According to ML-r2SCAN+U, AuCrO10P2 (No. 12) (remark: without LO-TO splitting) has a highest zone-center phonon frequency of 1198 cm⁻¹.